amorphous As72In28 oxide
functional: ML-r2SCAN+rVV10
remark: a learned potential made the glass
average cation coordination: 4.7